Formula  Theory  Remark  εs
glassy Sn–In–Si–O (21.3 at.% Sn, 6.5 at.% In, 6.5 at.% Si and 65.6 at.% O)  ML-r²SCAN  a learned potential made the glass  12.8